glassy As–Sb–Se (5 at.% As, 7 at.% Sb and 88 at.% Se) | ML-r2SCAN+rVV10 (remark: a learned potential made the glass) | density 4.41 g/cm³